# Machine-learning estimates for possibly hypothetical materials

| Formula | Space group | Functional | Density of states at the Fermi level [per eV per atom] |
|---|---|---|---|
| tetragonal Ba6BiTe2 | #107 | ML-r²SCAN | 0.411 |